Predictions of a model fitted to DFT

| Compound | Symmetry | Case | Functional | Wave-like tunneling share of κL in percent |
|---|---|---|---|---|
| hexagonal AgMg2AlO4 | #194 | at 300 K | ML-r2SCAN+rVV10 | 1 |
| orthorhombic AgCrSnS4 | #74 | at 300 K | ML-r²SCAN | 5 |
| monoclinic Sr9Ho2Mg3Fe2O18 | #4 | at 300 K | ML-r²SCAN | 29 |
| Y2NBr2H | C2/m | at 300 K | ML-r2SCAN+rVV10 | 3 |
| triclinic Ti2O(PO4)2 | #2 | at 300 K | ML-r²SCAN | 23 |
| rhombohedral ZnCl2 | #166 | at 300 K | ML-r2SCAN+U+rVV10 | 7 |
| monoclinic NaLi2BS3 | #12 | at 300 K | ML-r²SCAN | 25 |
| Tl3In(AsO4)2 | C2/m | at 300 K | ML-r²SCAN | 42 |
| trigonal SrBPaO5 | #152 | at 300 K | ML-r²SCAN | 18 |
| orthorhombic AgCrGeS4 | #74 | at 300 K | ML-r²SCAN | 6 |
| orthorhombic NdBiS3 | #62 | at 300 K | ML-r²SCAN | 14 |
| monoclinic Ac2NbFeO7 | #10 | at 300 K | ML-r²SCAN | 22 |